Calculated results with some random noise added

approximate HSE06 run on monoclinic HfO2 (P21/c), Sn on Hf's site next to interstitial N (remark: N_i can rearrange into a lower defect) finished: pair binding energy (neutral defects, positive means attraction) = 0.05 eV
approximate HSE06 run on alpha-Al2O3 (R-3c), Ga–Ga defect pair (Ga_Al–Ga_Al) finished: trap level E_t − E_v (0/+1) = 0.03 eV